Machine-learning estimates for possibly hypothetical materials (not simulated directly)

We ran ML-r2SCAN+D4 on the (110) surface of GaBi3 (Imm2) and found that its surface formation energy is 0.35 J m⁻².

We ran ML-DFT (r2SCAN) on a (1 1 1)-oriented surface of monoclinic Mg15AlS8Se8 (Cm) and found that its surface formation energy is 0.59 J m⁻².

We ran ML-DFT (r2SCAN) on the (010) surface of In12Ga20O47Se (P1) and found that its surface formation energy is 1.11 J m⁻².

When a (0 0 1)-oriented surface of tetragonal Ti4VSe4 (I4/m) is calculated with ML-DFT (r2SCAN), the surface formation energy is 0.56 J m⁻².

We ran ML-DFT (r2SCAN) on a (0 1 0)-oriented surface of orthorhombic Y2CuZn6 (Cmmm) and found that its surface formation energy is 1.24 J m⁻².

When the (100) surface of Ti3Ge (Pm-3n) is calculated with ML-DFT (r2SCAN), the surface formation energy is 1.87 J m⁻².

When the (0001) surface of Mg2Al17 (R-3m) is calculated with ML-DFT (r2SCAN), the surface formation energy is 0.74 J m⁻².

We ran ML-DFT (r2SCAN) on a (4 0 -1)-oriented surface of monoclinic TiW4 (C2/m) and found that its surface formation energy is 3.42 J m⁻².

When the (001) surface of Rb2PbSnCl6 (P21/c) is calculated with ML-r2SCAN+rVV10, the surface formation energy is 0.23 J m⁻².

We ran ML-r2SCAN+rVV10 on the (10-11) surface of HgGe2Te2 (P-3m1) and found that its surface formation energy is 0.36 J m⁻².

We ran ML-r2SCAN+rVV10 on a (3 2 1)-oriented surface of cubic Te3Rh (Pm-3n) and found that its surface formation energy is 0.55 J m⁻².

We ran ML-DFT (r2SCAN) on a (0 0 1)-oriented surface of orthorhombic Zr3Al4SbSe (Amm2) and found that its surface formation energy is 0.27 J m⁻².